crystal	symmetry	system	theory	remark	result
Cs2NaIrO6	Fm-3m	-	ML-r2SCAN	-	CBM effective mass 1.4 mₑ
rhombohedral Cr3Fe2Co3Ni2Pt8	R3m, rhombohedral	-	ML-r2SCAN	-	bulk elastic modulus 206 GPa
glassy Hf0.97Zr0.03O2	-	-	ML-r²SCAN+rVV10	a learned potential made the glass	E_form -3.7 eV atom⁻¹
triclinic K2Rh(H2V2O7)2·2H2O	P-1, triclinic	-	ML-r²SCAN+U	-	bulk elastic modulus 35 GPa
hexagonal Sc4TiTaW4C10	P63/mmc, hexagonal	-	ML-r2SCAN	-	shear modulus 184 GPa
Nb2CuSe4 homobilayer	-	-	ML-r²SCAN+rVV10	this method failed a lab check	work of separation 0.40 J m⁻²
orthorhombic CaMgIr	Pnma, orthorhombic	-	ML-r2SCAN	-	estimated band-gap energy 0.0 eV
monolayer PdS2 in contact with ZrSiTe	-	-	ML-r²SCAN+rVV10 with HSE06 band edges	this method failed a lab check	barrier height ΦBn 0.9 eV
amorphous Si50Ba50 oxynitride with 36% N	-	-	ML-r²SCAN+rVV10	a learned potential made the glass	dens. 4.5 g/cc
orthorhombic Zn2Sn2SbP3	P2221, orthorhombic	-	ML-r2SCAN	without LO-TO splitting	ω_max(Γ) 337 cm-1
monoclinic SrTiTeO5	C2/c, monoclinic	(001) face	ML-r2SCAN	-	ionization energy 5.5 eV
rhombohedral SnSe2 (tin diselenide)	R-3m, rhombohedral	(0001) face, from the bulk band edges	ML-r²SCAN+rVV10	-	ionization energy 6.3 eV
Zn0.75Mg0.25Se0.25Te0.75/In0.8125Ga0.1875As0.9375P0.0625 heterostructure on HgSe(001)	-	-	ML-HSE06+SOC	this method failed a lab check	hole barrier from the first layer into the second layer -0.4 eV
amorphous Sb15Te7S37Se41	-	-	ML-r²SCAN+D3	a learned potential made the glass	estimated bandgap without tail states 1.3 eV
monolayer PdS2 on Sb(0001)	-	-	ML-r²SCAN+rVV10 with HSE06 band edges	this method failed a lab check	barrier height ΦBn 0.5 eV
Fm-3m TiC(100) on F-43m SiGe(110)	-	-	ML-r²SCAN+rVV10 with HSE06 band edges	this method failed a lab check	barrier height ΦBn 0.5 eV